# Machine-learning estimates for materials that may not exist (not calculations)

## Th₂TcAuInTe [R3m, No. 160]
ML-DFT (r2SCAN) results
formation energy: -0.7 eV per atom

## Ac₂FeAlS₆ [Fm3̄m, No. 225]
ML-r²SCAN+U results
formation energy: -1.7 eV per atom

## Li2MnBr4 [I4/mmm], (110) surface
ML-r²SCAN+rVV10 results
ionization energy: 6.7 eV

## Fr₂ZnCd₆Te₅S₃ [C2/c, No. 15]
ML-r²SCAN+rVV10 results
remark: without LO-TO splitting
highest zone-center phonon: 318 cm⁻¹

## HfNbFe4Sn2 [P4/mmm]
ML-DFT (r2SCAN) results
plasma frequency: 2.6 eV

## LuSi/β-Ga₂O₃ (100)
ML-r²SCAN with HSE06 band edges results
remark: this method failed a lab check
electron barrier: 0.0 eV

## largely disordered Y₃Mo electrode on amorphous Al₂O₃, interfacial oxygen 7 nm⁻²
ML-DFT (r2SCAN) results
remark: a learned potential made the glass
unrelaxed work of separation: 3.1 J/m²

## Ca₂BeHgTe₄ [P1, No. 1], (100)-oriented surface
ML-DFT (r2SCAN) results
surface energy: 0.3 J/m²

## Lu₅Y₅Pt₈Cu₂Sn₂Sb₈ [I4̄, No. 82]
ML-DFT (r2SCAN) results
bulk modulus: 105 GPa

## a-Si–Ti–Ta–O (21.2 at.% Si, 7.2 at.% Ti, 4.2 at.% Ta and 67.4 at.% O)
ML-hybrid DFT (HSE06) results
remark: a learned potential made the glass
predicted gap with tail states: 4.8 eV

## a-Bi–Ti–O (23.9 at.% Bi, 13.4 at.% Ti and 62.7 at.% O)
ML-DFT (r2SCAN) results
remark: a learned potential made the glass
static dielectric constant: 29

## CaMg₂N₂ (0001)/Ag₃PO₄ (100) heterostructure
ML-r²SCAN+rVV10 with HSE06 band edges results
valence offset (film less substrate): 1.1 eV

## a-Si–Al–Mg–O (15.5 at.% Si, 14 at.% Al, 9.3 at.% Mg and 61.2 at.% O)
an ML model of a learned potential results
density: 2.6 g/cm³

## amorphous Sb13Ge10Se77
ML-r²SCAN with HSE06's shift results
remark: a learned potential made the glass; this method failed a lab check
predicted Tauc gap: 1.5 eV

## Sr₂BN₂F [Pnma, No. 62]
ML-DFT (r2SCAN) results
electron effective mass: 0.5 electron masses

## R-3m BaNiF6(11-20) on R3m Ga3PO7(11-20)
ML-r²SCAN+rVV10 results
remark: this method failed a lab check
work of separation: 0.9 J/m²